Estimates for ideal, clean interfaces

Pm-3m TbMg(110) on Fm-3m SnTe(110) was studied in ML-predicted r2SCAN+rVV10 (remark: this method failed a lab check: work of separation), where its work per unit area to separate the interface into two free surfaces equals 1.77 J/m^2.

the NdPt2(110) (Fd-3m)/K2PdCl6(110) (Fm-3m) interface was studied in ML-predicted r2SCAN+rVV10 (remark: this method failed a lab check: work of separation), where its work per unit area to separate the interface into two free surfaces equals 2.04 J/m^2.

the Pd5B2(100) (C2/c)/ZrC(100) (Fm-3m) interface was studied in ML-predicted r2SCAN+rVV10, where its work per unit area to separate the interface into two free surfaces equals 2.52 J/m^2.

the YPt3(100) (Pm-3m)/K2Te(111) (Fm-3m) interface was studied in ML-predicted r2SCAN+rVV10 (remark: this method failed a lab check: work of separation), where its work per unit area to separate the interface into two free surfaces equals 1.12 J/m^2.

Within ML-predicted r2SCAN+rVV10, the Nb4O5(101) (P4_2/nmc)/AgCuS(100) (Cmcm) interface (remark: this method failed a lab check: work of separation) is found to have a work per unit area to separate the interface into two free surfaces of 1.82 J/m^2.

Within ML-predicted r2SCAN+rVV10, Pm-3n Mo3Ga(110) on Pm-3m Ca3SnO(110) (remark: this method failed a lab check: work of separation) is found to have a work per unit area to separate the interface into two free surfaces of 2.3 J/m^2.

Within ML-predicted r2SCAN+rVV10, Cmcm ScGe(001) on P21/m PbTi3O7(001) (remark: this method failed a lab check: work of separation) is found to have a work per unit area to separate the interface into two free surfaces of 1.44 J/m^2.

the CoPt(001) (P4/mmm)/La2O2S(01-11) (P-3m1) interface was studied in ML-predicted r2SCAN+rVV10 (remark: this method failed a lab check: work of separation), where its work per unit area to separate the interface into two free surfaces equals 1.73 J/m^2.

the As2Te3(001) (C2/m)/CaCrO4(100) (I4_1/amd) interface was studied in ML-predicted r2SCAN+rVV10, where its work per unit area to separate the interface into two free surfaces equals 0.28 J/m^2.

Within ML-predicted r2SCAN+rVV10, Fddd Sc2Se3(001) on Fm-3m CdF2(110) is found to have a work per unit area to separate the interface into two free surfaces of 1.38 J/m^2.

the CoSi(100) (P2_13)/CsH(100) (Fm-3m) interface was studied in ML-predicted r2SCAN+rVV10 (remark: this method failed a lab check: work of separation), where its work per unit area to separate the interface into two free surfaces equals 1.45 J/m^2.

the InSe(0001) (R3m)/SrMoO4(101) (I4_1/a) interface was studied in ML-predicted r2SCAN+rVV10, where its work per unit area to separate the interface into two free surfaces equals 0.28 J/m^2.

the Ru(0001) (P6_3/mmc)/YPd3(111) (Pm-3m) interface was studied in ML-predicted r2SCAN+rVV10, where its work per unit area to separate the interface into two free surfaces equals 3.71 J/m^2.

Within ML-predicted r2SCAN+rVV10, Pm-3m YMg(110) on Pmmn CuTe(001) is found to have a work per unit area to separate the interface into two free surfaces of 1.71 J/m^2.

the Zn(0001)/LiCl(110) interface was studied in ML-predicted r2SCAN+rVV10 (remark: this method failed a lab check: a work of adhesion's change between two substrates), where its reversible work per unit area to separate the interface into two free surfaces equals 0.33 J/m^2.

the Cu(111) (Fm-3m)/InTe(110) (Fm-3m) interface was studied in ML-predicted r2SCAN+rVV10, where its work per unit area to separate the interface into two free surfaces equals 1.58 J/m^2.

Within ML-predicted r2SCAN+rVV10, the MoP(10-11) (P-6m2)/LiGa(111) (Fd-3m) interface is found to have a work per unit area to separate the interface into two free surfaces of 1.98 J/m^2.

Within ML-predicted r2SCAN+rVV10, Fd-3m LaRh2(110) on Im-3m V(100) is found to have a work per unit area to separate the interface into two free surfaces of 4.49 J/m^2.

the MoSi2(101) (I4/mmm)/TiGe2(001) (Fddd) interface was studied in ML-predicted r2SCAN+rVV10, where its work per unit area to separate the interface into two free surfaces equals 2.86 J/m^2.

Within ML-predicted r2SCAN+rVV10, P-6m2 LiPd(10-11) on Fm-3m Co2FeAl(110) is found to have a work per unit area to separate the interface into two free surfaces of 2.83 J/m^2.

Within ML-predicted r2SCAN+rVV10, Na(110) on B-ended Ta2B(001) (CuAl2 structure) (remark: this method has passed no lab check, and failed one on pairs that react) is found to have a reversible work per unit area to separate the interface into two free surfaces of 1.49 J/m^2.

the Ag(111)/layered boron nitride-type BN(0001) interface was studied in ML-predicted r2SCAN+rVV10 (remark: this method failed its lab check), where its reversible work per unit area to separate the interface into two free surfaces equals 0.45 J/m^2.

the Cu2ZnGeSe4(001) (I-42m)/SrN2O6(100) (Pa-3) interface was studied in ML-predicted r2SCAN+rVV10, where its work per unit area to separate the interface into two free surfaces equals 0.34 J/m^2.

Within ML-predicted r2SCAN+rVV10, the TbZn(100) (Pm-3m)/Ta2C(01-11) (P-3m1) interface is found to have a work per unit area to separate the interface into two free surfaces of 3.16 J/m^2.

Within ML-predicted r2SCAN+rVV10, Fm-3m Au(111) on Pm-3n V3Si(111) is found to have a work per unit area to separate the interface into two free surfaces of 3.47 J/m^2.

Fm-3m TiN(100) on C2/m TaAs2(20-1) was studied in ML-predicted r2SCAN+rVV10, where its work per unit area to separate the interface into two free surfaces equals 1.32 J/m^2.

Fm-3m Co(111) on F-43m CdS(111)A was studied in ML-predicted r2SCAN+rVV10 (remark: this method failed a lab check: work of separation), where its work per unit area to separate the interface into two free surfaces equals 1.68 J/m^2.

Within ML-predicted r2SCAN+rVV10, the Ni2Ge(001) (Pnma)/Zr(10-11) (P6_3/mmc) interface is found to have a work per unit area to separate the interface into two free surfaces of 4.55 J/m^2.

the BaPd(111) (Cmcm)/TaN(100) (Fm-3m) interface was studied in ML-predicted r2SCAN+rVV10, where its work per unit area to separate the interface into two free surfaces equals 1.26 J/m^2.

Pnma Ni2Si(100) on Pnnm NiSb2(010) was studied in ML-predicted r2SCAN+rVV10, where its work per unit area to separate the interface into two free surfaces equals 2.05 J/m^2.

the BaPd(010) (Cmcm)/BaMg2As2(10-11) (P-3m1) interface was studied in ML-predicted r2SCAN+rVV10 (remark: this method failed a lab check: work of separation), where its work per unit area to separate the interface into two free surfaces equals 0.8 J/m^2.

the Cu3VS4(110) (P-43m)/SrTiO3(110) (Pm-3m) interface was studied in ML-predicted r2SCAN+rVV10, where its work per unit area to separate the interface into two free surfaces equals 0.85 J/m^2.